# Properties predicted by machine learning for materials that may not exist

1. cubic GaP (110) grown on cubic InP (110): ML-r²SCAN+rVV10 with HSE06 band edges valence offset (film less substrate) 0.0 eV